glassy Se-Ge-P (17 at.% Ge and 10 at.% P, balance Se) was studied in ML-DFT (r2SCAN) (remark: a learned potential made the glass), where its low-frequency dielectric constant equals 8.5.
glassy silicon hafnium phosphorus oxide (Si₀.₄₅Hf₀.₃₇P₀.₁₈O₂.₀₉) was studied in ML-DFT (r2SCAN) (remark: a learned potential made the glass), where its low-frequency dielectric constant equals 7.08.